a RuY gate electrode on a-SiO2 was studied in ML-r2SCAN (remark: a learned potential made the glass; this method failed a lab check), where its effective work function equals 3.20 eV.
a Fm-3m Li2S(111)/Fd-3m C(100) heterostructure was studied in ML-r²SCAN+rVV10 with HSE06 band edges, where its valence offset (film less substrate) equals -0.03 eV.
Within ML-r2SCAN, Co2Pd3 in R-3m, no. 166 is found to have a bulk modulus of 184 GPa.
Within ML-r2SCAN, a (0 0 1)-oriented CdAl3N4 surface in Pm, no. 6 is found to have a surface energy of 1.39 J/m².
A calcium antisite on the yttrium site in CaY2O4 in Pnma, no. 62 was studied in ML-r²SCAN with HSE06 band edges (remark: further charges may be stable), where its transition level above valence band (0/-1) equals 0.96 eV.
A dilute solid solution of germanium in Ni in P6_3/mmc, no. 194 was studied in ML-r2SCAN, where its heat of solution from its element equals -0.77 eV.
A magnesium-on-aluminum substitution in Al2O3 in R-3c, no. 167 was studied in ML-DD-RSH-CAM (remark: further charges may be stable), where its transition level above valence band (0/-1) equals 2.11 eV.
the In0.5Ga0.5P0.125Sb0.875/InP heterojunction, coherently strained to (001)-oriented InP was studied in ML-HSE06 + SOC (remark: this method failed a lab check), where its hole barrier from the first layer into the second equals 1.32 eV.